Ti5Ge3Te (Cmcm) by ML-DFT-r2SCAN → incompressibility 122 GPa